Output of a DFT surrogate for known or invented materials.

With ML-r2SCAN with HSE06 band edges, we obtain for interstitial Y in Y7HfSi8O28 (P1) (remark: further charges may be stable) a donor level (0/+) above E_v of 1.81 eV.